At the ML-r2SCAN+rVV10 level, Rb3Sb14 (R-3) shows a ΔHf of -0.17 eV per atom.